crystal & space group & functional & direct absorption onset at α = 1 μm⁻¹ [eV] \\
\hline
triclinic P11H10N2O2S2 & P-1, No. 2 & ML-r2SCAN+rVV10 shifted to the HSE06 gap & 2.79 \\
orthorhombic Cs2KAlAs2 & Ibam, No. 72 & ML-r2SCAN shifted to the HSE06 gap with spin–orbit coupling & 1.71 \\